Machine-learning estimates, not calculations

| compound | functional | work of separation [J/m2] |
|---|---|---|
| P63/mmc Ta2GaC (0001) grown on I41/amd Sn (110) | ML-estimated r²SCAN+rVV10 | 3.2 |